## Tl4CaPu3O8 [R-3m]
ML-r2SCAN+U results
unscreened plasma frequency: 0.84 eV

## monoclinic In3Sc2Se6Y [No. 12], F-on-Se substitution
ML-HSE06 results
remark: further charges may be stable
(+1/0) CTL above the VBM: 0.62 eV